Estimated by a model fitted to DFT

| compound | symmetry | system | method | remark | result |
|---|---|---|---|---|---|
| wurtzite aluminum nitride | - | O<sub>i</sub>-Ti<sub>Al</sub> | surrogate DFT-HSE06 | - | E<sub>b</sub> for neutral defects (energy cost of separating the pair) 1.2 eV |
| monoclinic hafnium oxide | P2<sub>1</sub>/c, No. 14 | Na<sub>i</sub>-In<sub>Hf</sub> | ML-DFT-HSE06 | shallow levels aren't counted | ε(0/2−) − E<sub>v</sub> 5.57 eV |
| bixbyite In2O3 | Ia-3 | F on O's site next to Mn on In's site | estimated DFT-HSE06 | shallow levels aren't counted | E<sub>c</sub> − ε(3+/2+) 2.49 eV |
| 4H-silicon carbide | - | Va<sub>Si</sub>-P<sub>Si</sub> | surrogate DFT-HSE06 | shallow levels aren't counted | ε(0/−) − E<sub>v</sub> 1.85 eV |
| diamond cubic silicon | - | Ni<sub>i</sub>-Cu<sub>i</sub> | surrogate DFT-HSE06 | - | E<sub>b</sub> for neutral defects (energy cost of separating the pair) 0.18 eV |
| h-boron nitride | P6<sub>3</sub>/mmc, No. 194 | Nb<sub>B</sub>-C<sub>N</sub> | surrogate DFT-HSE06 | - | E<sub>b</sub> for C<sub>N</sub><sup>0</sup> + Nb<sub>B</sub><sup>+</sup> -> (C<sub>N</sub>–Nb<sub>B</sub>)<sup>+</sup> (energy cost of separating the pair) 2.75 eV |
| monoclinic zirconia | - | Na<sub>Zr</sub>-N<sub>O</sub> | ML-DFT-HSE06 | - | E<sub>b</sub> for N<sub>O</sub><sup>+</sup> + Na<sub>Zr</sub><sup>3-</sup> -> (N<sub>O</sub>–Na<sub>Zr</sub>)<sup>2-</sup> (energy cost of separating the pair) 1.26 eV |
| fluorite calcium fluoride | - | Va<sub>Ca</sub>-N<sub>F</sub> | ML-DFT-HSE06 | - | E<sub>b</sub> for N<sub>F</sub><sup>0</sup> + Va<sub>Ca</sub><sup>2-</sup> -> (N<sub>F</sub>–Va<sub>Ca</sub>)<sup>2-</sup> (energy cost of separating the pair) 0.58 eV |
| α-gallium nitride | - | Ga<sub>i</sub>-F<sub>i</sub> | ML-estimated DFT-HSE06 | - | E<sub>b</sub> for F<sub>i</sub><sup>-</sup> + Ga<sub>i</sub><sup>3+</sup> -> (F<sub>i</sub>–Ga<sub>i</sub>)<sup>2+</sup> (energy cost of separating the pair) 2.25 eV |
| alpha-Al2O3 | R-3c | N on O's site next to S on O's site | estimated DFT-HSE06 | shallow levels aren't counted | ε(0/−) − E<sub>v</sub> 3.33 eV |
| rhombohedral lanthanum aluminate | R-3c, No. 167 | Si<sub>Al</sub>-Cd<sub>La</sub> | ML-estimated DFT-HSE06 | - | E<sub>b</sub> for Cd<sub>La</sub><sup>0</sup> + Si<sub>Al</sub><sup>+</sup> -> (Cd<sub>La</sub>–Si<sub>Al</sub>)<sup>+</sup> (energy cost of separating the pair) 0.12 eV |
| fluorite ceria | - | Cr<sub>i</sub>-Ga<sub>Ce</sub> | ML-DFT-HSE06 | shallow levels aren't counted | E<sub>c</sub> − ε(2+/+) 1.46 eV |